Parameter used for Sr0.94Fe3.94Os0.06Sb12.08 — ML-estimated phonon thermal conductivity: 2.51 W/m·K